# Machine-learning estimates (not first-principles results)

A (1 1 1)-oriented surface of BaMg3Ti2Tc2O12 (P4/mmm, No. 123) was studied in ML-r²SCAN, where its surface energy equals 1.44 J/m2. Within ML-r²SCAN, Sn5V2 (Cccm) is found to have a plasma energy in r2SCAN of 2.29 eV. Within ML-HSE06, Ge5OSe4 (P21/m) is found to have an electron effective mass of 0.33 m_e. glassy Si58Fe42 (2.301 g/cc) was studied in ML-r²SCAN+rVV10 (remark: a learned potential made the glass), where its Young's modulus equals 172 GPa.